Surrogate-model predictions

We ran surrogate HSE06 on the 1NN complex of S substituting for Si with a single Cl atom replacing C in 4H-SiC (remark: shallow levels aren't counted) and found that its (0/-1) level measured from the valence band maximum is 2.98 eV.